Estimates, from a fitted model

Columns: ML-estimated E_g [eV]; ML-estimated thermal conductivity κ [W/(cm K)]; ML-estimated linear expansion coefficient [ppm/K]; ML-estimated incompressibility [GPa]
Si0.95Sn0.05S2, 3.30, 0.0435, 11.0, 18.8
Sr2FeGeN, 0.39, 0.0158, 14.1, 63
CoSe3Ti, 0.21, 0.0221, 15.4, 49.9
Rb6GeTe5, 1.73, 0.0061, 31.2, 13.2
Ta0.96Nb0.04O2F, 3.98, 0.0374, 6.8, 82
K8Ce3Co2Sb6O28, 2.20, 0.0228, 12.2, 84
MgSrSiSe4, 3.21, 0.0108, 14.2, 38.5
magnesium niobium selenide (MgNb4Se8), 0.25, 0.0166, 11.2, 81